ML estimates

Within ML-r2SCAN with HSE06 band edges, the point defect I_{S} in Ag2CsPSe3S (No. 40) (growth conditions most conducive to defect formation) (remark: further charges may be stable) is found to have a formation energy at the VBM for charge state 0 of 1.60 eV.
Bi3KO4Br2 (No. 38) was studied in ML-r²SCAN, where its electron effective mass along [001] equals 2.00 m₀.
Within ML-HSEsol, RhSc5Ag18Se18 (No. 1) is found to have a calculated density of 6.44 g cm⁻³.
Within ML-r²SCAN, ZrMgSr2Se5 (No. 36) is found to have a maximum piezoelectric energy-harvesting figure of merit (FOM) of 0.41 GPa.